Estimates for ideal, clean interfaces

ML-estimated r²SCAN+rVV10 predicts that Pmmn Ag3Sn(001) on P6/mmm LaGa2(0001) has an interface separation energy of 2.13 J m⁻². ML-estimated r²SCAN+rVV10 gives TiN (001)/rock salt-structured NbN (001) (remark: this method has passed no lab check, and failed one on pairs that react) a work of interfacial separation per unit area of 1.18 J m⁻². ML-estimated r²SCAN+rVV10 predicts that Ti3AlN (110) with a Tc (0001) overlayer has an interface separation energy of 4.84 J m⁻². ML-estimated r²SCAN+rVV10 gives I4/mcm Hf2Si(211) on Fm-3m Ir(111) an interface separation energy of 5.37 J m⁻². ML-estimated r²SCAN+rVV10 predicts that SrHfO3 (001) with a HfRu (100) overlayer (remark: this method failed a lab check: work of separation) has an interface separation energy of 2.47 J m⁻². ML-estimated r²SCAN+rVV10 gives Ti5Al2C3 (0001) with a hexagonal YSi2 (11-20) overlayer an interface separation energy of 3.15 J m⁻². ML-estimated r²SCAN+rVV10 predicts that Im-3m Li(110) on Fddd TiGe2(001) has an interface separation energy of 1.68 J m⁻². ML-estimated r²SCAN+rVV10 predicts that LaZn5 (10-10) with a TbMg (100) overlayer has an interface separation energy of 2.5 J m⁻².